Machine-learning estimates, not calculations

| compound | theory | remark | work of separation [J/m^2] |
|---|---|---|---|
| Pm-3m KMgH3(110) on R-3m BaSiF6(11-20) | surrogate r2SCAN+rVV10 | - | 0.41 |
| Pm-3m ScAl3(111) on P63/mmc MoSe2(0001) | surrogate r2SCAN+rVV10 | this method failed a lab check: work of separation | 0.61 |
| TaC(100) [Fm-3m] on a ZrH2(112) [I4/mmm] substrate | surrogate r2SCAN+rVV10 | - | 2.15 |
| VN(100) [Fm-3m] on a FePt(001) [P4/mmm] substrate | surrogate r2SCAN+rVV10 | - | 3.42 |
| Pm-3m TbZn(100) on R-3m RbDyO2(0001) | surrogate r2SCAN+rVV10 | this method failed a lab check: work of separation | 0.66 |
| Pm-3m CuAu3(110) on Fd-3m Si(100) | surrogate r2SCAN+rVV10 | this method failed a lab check: work of separation | 2.87 |
| InNbO4(010) [P2/c] on a Rb2PtCl6(100) [Fm-3m] substrate | surrogate r2SCAN+rVV10 | - | 0.33 |
| Cd(0001) [P63/mmc] on a TaO2(110) [P42/mnm] substrate | surrogate r2SCAN+rVV10 | - | 0.77 |
| MgAu(100) [Pm-3m] on a MgPd(110) [Pm-3m] substrate | surrogate r2SCAN+rVV10 | - | 2.22 |
| CoGa3(111) [P42/mnm] on a Ti2O3(0001) [R-3c] substrate | surrogate r2SCAN+rVV10 | - | 2.19 |
| SrPd5(10-10) [P6/mmm] on a HfTe2(0001) [P-3m1] substrate | surrogate r2SCAN+rVV10 | - | 1.3 |
| Ti2C(100) [Fd-3m] on a TaN(10-10) [P-6m2] substrate | surrogate r2SCAN+rVV10 | - | 2.5 |
| Fm-3m Co2FeSi(110) on Pm-3m KZnF3(100) | surrogate r2SCAN+rVV10 | this method failed a lab check: work of separation | 1.19 |
| LaZn(100) [Pm-3m] on a TiIr3(100) [Pm-3m] substrate | surrogate r2SCAN+rVV10 | - | 4.72 |
| SiO2(110) [I-42d] on a BaWO4(101) [I41/a] substrate | surrogate r2SCAN+rVV10 | - | 1.39 |
| TbHg(111) [Pm-3m] on a TiRe(100) [Pm-3m] substrate | surrogate r2SCAN+rVV10 | - | 3.6 |
| LaZn5(10-10) [P6/mmm] on a MoGe2(001) [Pnma] substrate | surrogate r2SCAN+rVV10 | - | 2.84 |
| Al(001) on SrO-terminated cubic perovskite-structured SrTiO3(001) | surrogate r2SCAN+rVV10 | this method failed a lab check: a work of adhesion's change between two substrates | 0.91 |
| Mo(100) [Im-3m] on a Pr2O2Te(101) [I4/mmm] substrate | surrogate r2SCAN+rVV10 | this method failed a lab check: work of separation | 1.69 |
| Ge(111) [Fd-3m] on a CaMg2Sb2(0001) [P-3m1] substrate | surrogate r2SCAN+rVV10 | - | 1.11 |
| Ni3Se2(10-11) [R32] on a ScAl3(111) [Pm-3m] substrate | surrogate r2SCAN+rVV10 | - | 1.86 |
| Ag(001) on B-terminated aluminium diboride-structured TiB2(0001) | surrogate r2SCAN+rVV10 | this method has passed no lab check, and failed one on pairs that react | 2.82 |
| Ta2N(0001) [P-31m] on a NdAlO3(0001) [R-3c] substrate | surrogate r2SCAN+rVV10 | this method failed a lab check: work of separation | 2.34 |
| GaO2H(100) [Pnma] on a Ga4GeO8(001) [C2/m] substrate | surrogate r2SCAN+rVV10 | - | 0.95 |
| HfSi(110) [Pnma] on a TaN(10-11) [P-62m] substrate | surrogate r2SCAN+rVV10 | - | 3.08 |
| Ta2C(10-10) [P-3m1] on a PtIn2(111) [Fm-3m] substrate | surrogate r2SCAN+rVV10 | - | 2.98 |
| Os(0001) on SrO(001) (rock salt structure) | surrogate r2SCAN+rVV10 | this method failed a lab check: a work of adhesion's change between two substrates | 1.02 |
| Ni2B(101) [I4/mcm] on a NiSb(10-10) [P63/mmc] substrate | surrogate r2SCAN+rVV10 | - | 2.55 |
| Sn(101) [I41/amd] on a Cu(100) [Fm-3m] substrate | surrogate r2SCAN+rVV10 | - | 2.13 |
| CoAl(110) on O-terminated delafossite-structured PdCoO2(0001) | surrogate r2SCAN+rVV10 | this method has passed no lab check, and failed one on pairs that react | 3.84 |
| TaB2(0001) [P6/mmm] on a Ca3WO6(010) [P21/c] substrate | surrogate r2SCAN+rVV10 | this method failed a lab check: work of separation | 2.41 |
| HfTe2(0001) [P-3m1] on a ZrH2(101) [I4/mmm] substrate | surrogate r2SCAN+rVV10 | - | 0.7 |